Estimates for ideal, clean interfaces

{"formula": "I41md TaAs(103) on Fm-3m Li2Te(111)", "xc": "ML-r²SCAN+rVV10", "remark": "this method failed a lab check: work of separation", "work of separation [J/m²]": 0.5}
{"formula": "film of orthorhombic TiSi (001) on cubic LuPd (110)", "xc": "ML-r²SCAN+rVV10", "work of separation [J/m²]": 2.5}